Machine-learning estimates, not calculations

| compound | system | functional | result |
|---|---|---|---|
| InGaAs2 | interstitial Ni atoms in charge state +2, ordered zinc-blende | surrogate r2SCAN | migration enthalpy 0.56 eV |
| fluorite CaF2 | -1 state of Ca-site Ta with an adjacent Ca vacancy | estimated r2SCAN | rate-limiting migration barrier 2.38 eV |